Output of a DFT surrogate for possibly hypothetical materials (not simulated directly)

ordered Hg0.5Cd0.5Te [Pmn2_1], H_i; ML-hybrid DFT (HSE06) (remark: further charges may be stable); transition level ε(+/0) measured from the VBM 0.7 eV
Cu2GaBS4 [I-4], S_B; ML-hybrid DFT (HSE06) (remark: further charges may be stable); transition level ε(+/0) measured from the VBM 0.4 eV
ordered NaLuZn1.5Cd2.5Te6 [P4/n], In_Cd; ML-hybrid DFT (HSE06) (remark: further charges may be stable); transition level ε(+/0) measured from the VBM 1.4 eV
ZnGeO3 [C2/c], O_i; ML-r2SCAN with HSE06 band edges (remark: further charges may be stable); transition level ε(+/0) measured from the VBM 1.1 eV
Dy2O3 [C2/m], Nd_Dy; ML-r2SCAN with HSE06 band edges (remark: further charges may be stable; 4f levels left out); transition level ε(+/0) measured from the VBM 0.5 eV
Cu2ZnSiSe2S2 [C2], Mg_Cu; ML-r2SCAN with HSE06 band edges (remark: further charges may be stable); transition level ε(+/0) measured from the VBM 2.1 eV
ordered Ge0.3125Si0.6875 [P1], Al_Ge; ML-hybrid DFT (HSE06) (remark: further charges may be stable); transition level ε(+/0) measured from the VBM 0.0 eV
Ba3B3As5 [R-3c], B_i; ML-hybrid DFT (HSE06) (remark: further charges may be stable); transition level ε(+/0) measured from the VBM 0.8 eV
Sc3AlN4 [Cm], N on Sc's site; ML-hybrid DFT (HSE06) (remark: further charges may be stable); transition level ε(+/0) measured from the VBM 1.6 eV
Ba2ZrGe3Se7S3 [P4_2/ncm], V_Zr; ML-r2SCAN+rVV10 with HSE06 band edges (remark: further charges may be stable); transition level ε(+/0) measured from the VBM 0.5 eV
La3NbTePtO12 [P1], O_i; ML-hybrid DFT (HSE06) (remark: further charges may be stable); transition level ε(+/0) measured from the VBM 0.8 eV
YSc3Se6 [P2_1/m], Br_Se; ML-r2SCAN with HSE06 band edges (remark: further charges may be stable); transition level ε(+/0) measured from the VBM 1.1 eV